Estimates, from a fitted model

ML-estimated melting point [K]
aluminum monoselenide | 1400
Ta4MnV (#180) | 2200
CdAlCl4 | 530
SrICl | 980
Ba2In3F6 | 880
La2CIN3 | 1500
LuCd | 1500
CsSn2I5 | 640
As4Te3 | 710
As2Sr2Se5 | 980
HgGeMoSe4 | 980
YRe | 2100
Tm3Pd4SeS4 | 1600
Cu2Rb2O3 | 1100
NaInF4 | 1100
scandium bromide (#176) | 980